Rough figures, taken from calculations and perturbed at random.

This section concerns the Ge(La)-Si(La) associate in hexagonal La2O3, whose pairing energy for (Ge(La)-Si(La))[-2] formed from Ge(La)[-3] + Si(La)[+1] (positive means attraction) in approximate PBE0 is 0.52 eV.
For a system consisting of the Ti(Mg)-V(Mg) associate in MgO (Fm-3m), the approximate r2SCAN meta-GGA transition level ε(+1/0) measured from the VBM is about -0.29 eV.
For the Cu(Ga)-V(As) associate in zinc-blende GaAs (F-43m) (remark: v_As can rearrange into a lower defect), the approximate HSE06 hybrid DFT pairing energy for E_F at the VBM (positive means attraction) is about 1.40 eV.
Property: grain boundary segregation energy per defect; system: the C-segregated Σ3(112) W GB (2-fold cell, interstitial site 1); approximate r2SCAN (Ansatz, on a learned potential's structure, mesh ang: 24) value: about -1.54 eV.
Going by approximate HSE06 with spin–orbit coupling, the electron injection barrier shift for the P-on-Si defect in atomic layer 2 (site 1, next to 4 Si atoms) of the Si/amorphous Ti0.50Si0.50 junction, sample 1 should be -0.11 eV.
For Ge in place of Al or In at the interface of In0.5Al0.5As on InP(001) (1.43×10¹⁴ per cm²), the impurity segregation energy (interface minus bulk In0.5Al0.5As) at the approximate r2SCAN meta-GGA level of theory is 0.03 eV.
What does approximate r2SCAN meta-GGA give for the upper bound to the energy barrier for migration in three dimensions of Pt migration by the vacancy mechanism in TaN (P-6m2, WC-type, on Ta's site, paired with a vacancy of Ta)? 3.9 eV.
With the approximate r2SCAN meta-GGA functional, the metastable transition level ε(-1/-2) measured from the VBM for the Al(Zr)-N(O) associate in monoclinic ZrO2 works out to about 1.73 eV.
At the approximate HSE06 hybrid DFT level, the dopant segregation energy (interface minus Ge bulk) for Mg in place of Ge or Si at the interface of Ge on Si(001) (1.69×10¹⁴ per cm²) is about 0.0 eV.
The entry for a-ZrO2 covered by Co3Mo (remark: a learned potential made the glass) records the approximate r2SCAN meta-GGA W_sep (unrelaxed) as about 1.5 J/m2.
Using approximate HSE06 hybrid DFT, we find that the pairing energy for neutral defects (positive means attraction) for O on N's site next to Zn on Ga's site in wurtzite GaN (P63mc) is 4.11 eV.
For Sn in place of Al or In at the interface of In0.5Al0.5As on InP(001) (1.43×10¹⁴ per cm²), the energy change on moving the impurity from the interior of InP to the interior of In0.5Al0.5As at the approximate HSE06 hybrid DFT level of theory is -0.09 eV.
The short answer is that the approximate dielectric-dependent hybrid with spin–orbit coupling VBM of SrZrO3 relative to BaHf0.75Sn0.25O3 for SrZrO3/BaHf0.75Sn0.25O3 on BaHf0.75Sn0.25O3(001) is about -0.1 eV.
When the C(N)-Zr(Al) associate in wurtzite AlN (P6_3mc) is treated with approximate HSE06 hybrid DFT, the metastable transition level ε(+3/+2) measured from the VBM is about 0.23 eV.
Turning to N(i) diffusion in 4H-SiC (singly negative), the approximate r2SCAN meta-GGA upper bound to the energy barrier for migration in three dimensions amounts to about 3.27 eV.
